Estimates for ideal, clean interfaces

When Pnma Nb2C(100) on R-3m MgCN2(01-12) is calculated with ML-r2SCAN+rVV10 (remark: this method failed a lab check: work of separation), the ideal work of separation is 1.31 J m⁻².

We ran ML-r2SCAN+rVV10 on the cubic TmMg(100)/cubic VH2(111) interface and found that its ideal work of separation is 2.41 J m⁻².

We ran ML-r2SCAN+rVV10 on P63/mmc Zn(0001) on R-3m NaInSe2(01-12) (remark: this method failed a lab check: work of separation) and found that its ideal work of separation is 0.35 J m⁻².

When Pm-3m PrB6(111) on R-3m B13C2(0001) is calculated with ML-r2SCAN+rVV10, the ideal work of separation is 3.33 J m⁻².

When Pa-3 MgTe2(100) on I4/mmm Sr4As2O(001) is calculated with ML-r2SCAN+rVV10, the ideal work of separation is 1.4 J m⁻².

We ran ML-r2SCAN+rVV10 on the B2 TiRe(100)/pyrite-type PdSb2(100) interface and found that its ideal work of separation is 2.94 J m⁻².

When Fm-3m CoSi2(111) on Pm-3m LiTl(111) is calculated with ML-r2SCAN+rVV10, the ideal work of separation is 1.67 J m⁻².

When the MAX-phase Ti2GaN(0001)/orthorhombic CsO(011) interface is calculated with ML-r2SCAN+rVV10 (remark: this method failed a lab check: work of separation), the ideal work of separation is 0.39 J m⁻².

We ran ML-r2SCAN+rVV10 on the orthorhombic TiSi(001)/cubic BP(111)B interface (remark: this method failed a lab check: work of separation) and found that its ideal work of separation is 2.2 J m⁻².

When the shcherbinaite-structured V2O5(001)/Ir(001) interface is calculated with ML-r2SCAN+rVV10 (remark: this method failed a lab check: a work of adhesion's change between two substrates), the ideal work of separation is 1.16 J m⁻².

When the monoclinic NbSe3(001)/rhombohedral PdCoO2(01-15) interface is calculated with ML-r2SCAN+rVV10, the ideal work of separation is 1.46 J m⁻².

We ran ML-r2SCAN+rVV10 on the tetragonal Ti4O5(101)/tetragonal TeO2(110) interface (remark: this method failed a lab check: work of separation) and found that its ideal work of separation is 3.93 J m⁻².

When the cubic GaAs(100)/tetragonal Ba3In2O6(001) interface is calculated with ML-r2SCAN+rVV10, the ideal work of separation is 1.02 J m⁻².

We ran ML-r2SCAN+rVV10 on the rhombohedral Ti2O3(11-20)/WC-type MoP(10-11) interface and found that its ideal work of separation is 2.18 J m⁻².

When Fm-3m PtIn2(110) on P63/mmc GaSe(0001) is calculated with ML-r2SCAN+rVV10 (remark: this method failed a lab check: work of separation), the ideal work of separation is 0.36 J m⁻².

When the cubic Nb3Sn(100)/rhombohedral InF3(10-14) interface is calculated with ML-r2SCAN+rVV10 (remark: this method failed a lab check: work of separation), the ideal work of separation is 2.56 J m⁻².

We ran ML-r2SCAN+rVV10 on the hexagonal Nb3Te4(10-10)/rhombohedral Y2C(10-14) interface and found that its ideal work of separation is 1.82 J m⁻².

When the C15 YRh2(100)/AlB2-type YSi2(10-10) interface is calculated with ML-r2SCAN+rVV10, the ideal work of separation is 3.66 J m⁻².

We ran ML-r2SCAN+rVV10 on the 413 MAX phase AlTi4N3(0001)/α-B6O(10-11) interface (remark: this method failed a lab check: work of separation) and found that its ideal work of separation is 5.31 J m⁻².

We ran ML-r2SCAN+rVV10 on the orthorhombic perovskite-structured CaTiO3(001)/K(110) interface (remark: this method failed a lab check: a work of adhesion's change between two substrates) and found that its ideal work of separation is 0.65 J m⁻².

We ran ML-r2SCAN+rVV10 on Im-3m Ir3Ge7(100) on Fm-3m CoO(100) (remark: this method failed a lab check: work of separation) and found that its ideal work of separation is 0.99 J m⁻².

We ran ML-r2SCAN+rVV10 on the trigonal Co2AlSi2(11-20)/orthorhombic Ag2SiO3(010) interface (remark: this method failed a lab check: work of separation) and found that its ideal work of separation is 2.14 J m⁻².

When the orthorhombic K2S3(100)/cubic CsAu(110) interface is calculated with ML-r2SCAN+rVV10, the ideal work of separation is 0.4 J m⁻².

We ran ML-r2SCAN+rVV10 on the scheelite-structured CaMoO4(001)/Na(110) interface (remark: this method failed a lab check: a work of adhesion's change between two substrates) and found that its ideal work of separation is 0.6 J m⁻².